Estimated by a model fitted to DFT

crystal; functional; remark; work of interfacial separation [J/m^2]
monoclinic AlWO4 (20-1)/orthorhombic KAuO2 (010); estimated r2SCAN+rVV10; -; 0.38
CsCl-type PrCd (111)/hexagonal Ta2AlC (0001); estimated r2SCAN+rVV10; -; 3.06
hexagonal Be (0001)/bcc W (110); estimated r2SCAN+rVV10; -; 4.56
P-62m Pd2Si(0001) on Pbcn AlTaO4(001); estimated r2SCAN+rVV10; this method failed a lab check: work of separation; 0.98
hexagonal Ru7B3 (10-10)/rhombohedral KLaO2 (0001); estimated r2SCAN+rVV10; this method failed a lab check: work of separation; 0.68
tetragonal WB (001)/hexagonal Tc (10-10); estimated r2SCAN+rVV10; -; 5.41
hexagonal NbSi2 (10-10)/monoclinic Pt3Si (10-1); estimated r2SCAN+rVV10; -; 3.92
L12 VRh3 (111)/rhombohedral NdAlO3 (0001); estimated r2SCAN+rVV10; this method failed a lab check: work of separation; 1.63
bcc Na (110)/CaFe2O4-type SrY2O4 (101); estimated r2SCAN+rVV10; this method failed a lab check: work of separation; 0.65
tetragonal Ca4As2O (001)/MoSi2-type OsAl2 (001); estimated r2SCAN+rVV10; -; 1.06
rutile CoF2 (100)/cubic CoAl2O4 (110); estimated r2SCAN+rVV10; -; 1.51
orthorhombic SrNbO3 (010)/rock-salt TbAs (100); estimated r2SCAN+rVV10; -; 2.27
tetragonal V5Si3 (101)/hexagonal Ti2InN (0001); estimated r2SCAN+rVV10; -; 4.47
monoclinic Pd5B2 (100)/cubic Nb3Pt (110); estimated r2SCAN+rVV10; -; 4.13
cubic LaSb (100)/cubic KBr (100); estimated r2SCAN+rVV10; this method failed a lab check: work of separation; 0.55
tetragonal Pt3Ge (101)/rhombohedral NaBiO3 (0001); estimated r2SCAN+rVV10; this method failed a lab check: work of separation; 1.58
hexagonal Ti (0001)/orthorhombic Pd7Se4 (010); estimated r2SCAN+rVV10; -; 4.17
Fm-3m Ag(100) on Fm-3m CdO(100); estimated r2SCAN+rVV10; this method failed a lab check: work of separation; 1.22
I-43d Y2C3(100) on I4/mcm Ba3TiS5(001); estimated r2SCAN+rVV10; this method failed a lab check: work of separation; 1.53
tetragonal Hf3Ge2 (100)/SiO2 (001) (P41212); estimated r2SCAN+rVV10; this method failed a lab check: work of separation; 2.93
fcc Cu (110)/orthorhombic Zr2Se (110); estimated r2SCAN+rVV10; -; 3.16
hexagonal ZrNi3 (0001)/orthorhombic InSbS3 (001); estimated r2SCAN+rVV10; this method failed a lab check: work of separation; 2.28
orthorhombic CoB (210)/cubic Mg2Sn (110); estimated r2SCAN+rVV10; this method failed a lab check: work of separation; 2.16
P4/mmm CoPt(101) on Fm-3m Mg2Sn(111); estimated r2SCAN+rVV10; this method failed a lab check: work of separation; 2.21